Machine-learning estimates, not calculations

crystal  symmetry  system  functional  result
cubic diamond (C)  -  complex of a substitutional P impurity and a substitutional Sb impurity  ML-DFT-HSE06  binding energy (positive if they attract) (P_C(0) + Sb_C(+1) + 2 e⁻ → P_C–Sb_C(-1)) 0.76 eV
β-Ga2O3  C2/m, monoclinic  complex of a substitutional Mo impurity at the Ga site and H in an interstitial position  estimated DFT-HSE06  binding energy (positive if they attract) (Mo_Ga(+3) + H_i(+1) → Mo_Ga–H_i(+4)) -0.99 eV
B4 ZnO  -  complex of a substitutional Cl impurity at the O site and a substitutional Zr impurity at the Zn site  ML-DFT-HSE06  binding energy (positive if they attract) (Cl_O(+1) + Zr_Zn(+2) → Cl_O–Zr_Zn(+3)) -1.27 eV
monoclinic HfO2  P21/c  C on Hf's site next to S on O's site  ML-DFT-HSE06  binding energy (positive if they attract) (C_Hf(0) + S_O(0) → C_Hf–S_O(0)) 2.68 eV
MgO (magnesium oxide)  Fm-3m, cubic  complex of a substitutional P impurity at the Mg site and N in an interstitial position  ML-DFT-HSE06  binding energy (positive if they attract) (P_Mg(0) + N_i(-1) → P_Mg–N_i(-1)) 2.22 eV
alpha-GaN  -  complex of a substitutional Cu impurity at the Ga site and a substitutional Y impurity at the Ga site  ML-predicted DFT-HSE06  binding energy (positive if they attract) (Cu_Ga(-2) + Y_Ga(0) → Cu_Ga–Y_Ga(-2)) 0.13 eV
diamond cubic Si  Fd-3m, cubic  complex of a substitutional Se impurity and Be in an interstitial position  estimated DFT-HSE06  binding energy (positive if they attract) (Se_Si(0) + Be_i(0) → Se_Si–Be_i(0)) 0.87 eV
monoclinic ZrO2  P21/c, monoclinic  complex of a substitutional P impurity at the Zr site and a substitutional Si impurity at the O site  ML-DFT-HSE06  binding energy (positive if they attract) (between neutral defects) 3.69 eV